Approximate values: calculated results with some random noise added.

Result for F as an interstitial at the interface of GaP on Si(001) (1.69×10¹⁴ per cm²), approximate HSE06 level, segregation energy (from the interior of GaP): -0.6 eV.
Q: What is the approximate r2SCAN+rVV10 with HSE06 band edges hole barrier from the lower sheet into the upper for monolayer MoxW1−xTe2 (x = 0.75) stacked on monolayer MoTeSe (remark: this method failed a lab check: barrier for holes)? A: about -0.75 eV.
What does approximate HSE06 give for the segregation energy (from the interior of In0.5Ga0.5As) of Sc replacing Ga or In at the interface of In0.5Ga0.5As grown on InP(001) (1.43 × 10¹⁴ atoms per square centimeter)? about -0.24 eV.
The approximate r2SCAN result for the energy relative to the main interface site (in place of In, in the interior of In0.5Al0.5P) of Cd in place of Al, Ga or In at the interface of In0.5Al0.5P on In0.5Ga0.5P(001) (1.55×10¹⁴ per cm²) is about 0.3 eV.
According to approximate r2SCAN (VASP, relaxed), the shift of the electron barrier for the Sb-for-Ge substitution at site 4 in plane 3 of the a-Ti0.33(Si,Ge)0.67-on-Si0.5Ge0.5 contact (coordination 1 Ti + 1 Ge + 3 Si, sample 4) equals about -0.16 eV.
For a system consisting of a pair made of Ge on the Ga site and In on the Ga site in monoclinic gallium sesquioxide, the approximate r2SCAN lowest energy found relative to the nearest pair (charge +1, 4.47 Å apart) is 0.1 eV.
Note on W3Ga deposited on amorphous SiO2 (remark: a learned potential made the glass): unrelaxed work of separation with approximate r2SCAN is 0.30 J/m².
We report the approximate r2SCAN+rVV10 with HSE06 band edges conduction offset (film less substrate) for the GaSb(110)/cubic GaN(110) interface as about -0.10 eV.
Turning to Ni2P on an InAlAs2(001) substrate (remark: this method failed its lab check), the approximate r2SCAN with HSE06 band edges electron barrier amounts to about 0.79 eV.
